Surrogate-model predictions

* beta-Ga2O3 [C2/m], one S atom in place of a host O atom next to one Ni atom in an interstitial position: estimated HSE06 (remark: shallow levels aren't counted) +1/0 ionization level above the VBM 3.24 eV
* diamond-cubic Ge [Fd-3m], Li interstitial with the N interstitial as its nearest neighbour: estimated HSE06 (remark: shallow levels aren't counted) E(+1/0) − E_VBM 0.08 eV
* monoclinic HfO2, nearest-neighbor pair of W replacing a Hf atom and Cu on the Hf site: surrogate HSE06 (remark: shallow levels aren't counted) +2/+1 thermodynamic level (from VBM) 0.51 eV
* monoclinic ZrO2, one Se atom in place of a host O atom and the Al_Zr substitutional defect side by side: ML-estimated HSE06 (remark: shallow levels aren't counted) +1/-1 level relative to the VBM 2.08 eV
* quartz (SiO2) [P3221], F interstitial as a nearest neighbour of substitutional Sr on the Si site: ML-predicted HSE06 (remark: shallow levels aren't counted) +1/0 level, VBM-referenced 1.72 eV
* α-Al2O3, 1NN complex of Br occupying one O site with substitutional C on the Al site: estimated HSE06 (remark: shallow levels aren't counted) position of the 0/-2 level above the VBM 5.41 eV
* 4H-SiC [P63mc], substitutional Sn on the C sublattice next to a Li atom at an interstitial site: ML-HSE06 (remark: shallow levels aren't counted) (+1/-1) level measured from the valence band maximum 3.04 eV
* diamond cubic Si, nearest-neighbour configuration of an extra Cr atom between lattice sites and Se on the Si sublattice: ML-HSE06 (remark: shallow levels aren't counted) E(+1/0) − E_VBM 1.03 eV
* alpha-GaN, complex of Y replacing a Ga atom and interstitial N: estimated HSE06 (remark: shallow levels aren't counted) energy of the 0/-1 transition above the valence band top 2.41 eV
* hexagonal La2O3 [P-3m1], Ca_La-F_i pair: ML-predicted HSE06 (remark: shallow levels aren't counted) ε(0/-1) referenced to the valence band edge 1.15 eV
* zinc-blende GaAs, C_As-Ta_Ga pair: ML-estimated HSE06 (remark: shallow levels aren't counted) thermodynamic charge transition level (0/-1) from the valence band 1.24 eV